Machine-learning estimates, not calculations

LaCrO3 (001) deposited on ZnSiAs2 (110) | ML-r2SCAN+rVV10 | work of separation per unit area 1.73 J/m²